A fitted model's guesses for known or invented materials (not calculations).

Ce2K3NaS6 (C2/m) was studied in ML-G0W0 with spin-orbit coupling, where its predicted energy band gap equals 3.05 eV. Cs2Y2Ti3O10 (P-1) was studied in ML-HSE06, where its predicted energy band gap equals 3.99 eV. CsH2N (Fddd) was studied in ML-HSE06, where its predicted energy band gap equals 3.10 eV. Within ML-G0W0 with spin-orbit coupling, HfIn2O7Ti (Ima2) is found to have a predicted energy band gap of 3.93 eV. Within ML-HSE06, AsCsSb (C2/m) is found to have a predicted energy band gap of 0.80 eV. Rb2SrBr4 (P3m1) was studied in ML-HSE06, where its predicted energy band gap equals 5.34 eV. C11H10Cl2As2 (Cc) was studied in ML-HSE06, where its predicted energy band gap equals 4.07 eV. Within ML-HSE06, B8H12In2 (C2/c) is found to have a predicted energy band gap of 3.60 eV.